ML-DFT-r2SCAN predicts that Ti3CSn (Cmcm) has a G of 82 GPa.
ML-r2SCAN+U predicts that WO₅P(100) surface (Pna2₁, orthorhombic) (from the bulk band edges) has an IP of 7.62 eV.
ML-DFT-r2SCAN predicts that MoLi₄O₅(-121) surface (P-1, triclinic) has a surface energy of 0.67 J/m².
ML-DFT-HSE06 gives Np₂K₂Se₅ (Cmce, orthorhombic) an estimated band gap of 1.08 eV.